Estimates, from a fitted model

# ML-estimated melting point [K]; ML-estimated atomic volume [Å³]
K0.48Cs0.52Cl is 920 35.1
DyHO2 is 1700 11.10
Na2Ag16Si3As2S18 is 930 20.8
MgV4O11 is 1300 12.66
SrGeAs is 1400 26.3
Cs3SmCl6 is 1100 38.9
Mn2Cu is 1300 13.38
Li3ScSbCl9 is 650 23.9
Gd6Ru2Sb is 1400 26.3
Ca2Ge(AsS3)2 is 1000 23.3
InCl3 is 680 26.5
K3GdBr6 is 950 35.7
SbS is 870 25.5
LuMg2 is 1200 25.0
Si0.96Cd0.04O2 is 1500 13.27
Pr26Mn8Sn9 is 1200 29.4